crystal	method	remark	result
MgAu/AlP (001) Schottky junction	ML-r²SCAN with HSE06 band edges	this method failed a lab check	electron injection barrier 0.69 eV
P-3m1 CaCd2As2 (10-11)/P3121 BaZnO2 (01-12)	ML-r²SCAN+rVV10 with HSE06 band edges	-	valence band discontinuity ΔEv (positive if higher in CaCd2As2) 2.38 eV